Compound  Space group  Functional  ω_max [cm^-1]
Cr4Ni2O  P4/mmm, tetragonal  ML-DFT (r2SCAN)  532
Y2Be2O5  C2/c  ML-r2SCAN+rVV10  972
S4SrY2  Fd-3m, cubic  ML-DFT (r2SCAN)  338
strontium yttrium oxide  Cmcm, orthorhombic  ML-DFT (r2SCAN)  621
ordered Cs0.5Rb0.5ClF  I4mm, tetragonal  ML-DFT (r2SCAN)  407
NaSi3LaO8  P-1  ML-DFT (r2SCAN)  1191
AgMgO4RbSi  C2, monoclinic  ML-DFT (r2SCAN)  1017
GeMo2N  P63/mcm, hexagonal  ML-DFT (r2SCAN)  584